Wherever a method is named below, the value is a machine-learned estimate of what it would give, not a calculation or measurement. Some random noise has been added.

Result for a single Cu interstitial and Sc at a site normally held by Be side by side in BeO, estimated HSE06 level, pair stabilization energy (energy saved by combining two neutral defects into a neutral complex): 0.52 eV.
The estimated r2SCAN data give the work of separation (relaxed, with the impurity staying on whichever surface gives the lower energy) for a layer of K(110) on a substrate of LaAlO3(11-20) (rhombohedral perovskite structure) with Ti at a coverage of 2.50 ML sandwiched between them (remark: not checked against measurements) as 0.53 J/m2.
The estimated r2SCAN data give the interface segregation energy (lowest-energy interface site minus semiconductor bulk site) for the Ni interstitial at the interface that Si(001) forms with PtIn2 (remark: an idealized interface) as -1.0 eV.
This section concerns the O_F substitutional defect next to the Nb_i defect in fluorite CaF2, whose binding energy (neutral pair relative to its separate neutral parts, positive if bound) in estimated HSE06 is about 7.09 eV.
This section concerns the Ba-on-Ge substitution adjacent to the Se-on-Si substitution in SiGe (F-43m), whose pair dissociation energy (energy needed to split the neutral pair into isolated neutral defects) in estimated HSE06 is about 2.89 eV.
If you need the segregation energy (negative when the best interface site is more stable than a site inside the semiconductor) for the CoSi2/Ge(111) heterointerface hosting the Na_i defect (remark: an idealized interface), estimated r2SCAN gives -0.6 eV.
